| crystal | space group | case | theory | remark | result |
|---|---|---|---|---|---|
| tetragonal Ga1 Na1 O2 | P4<sub>1</sub>2<sub>1</sub>2 | at 300 K | ML-r²SCAN | - | isotopically pure κ<sub>ph</sub> 5.8 W/m-K |
| InGa7Sb8 | F-43m | - | ML-r2SCAN+rVV10 | - | directionally averaged lattice thermal conductivity κ<sub>l</sub> at room temperature for a monoisotopic composition (Peierls–Boltzmann equation, r2SCAN) 21.7 W/m-K |
| melt-quenched amorphous Hf<sub>0.8</sub>Al<sub>0.2</sub>O<sub>1.051</sub>N<sub>0.566</sub> | - | - | ML-r2SCAN+rVV10 | a learned potential made the glass | elastic modulus 166 GPa |
| ThNiGe | P4/nmm | - | ML-r²SCAN | - | estimated energy band gap 0.00 eV |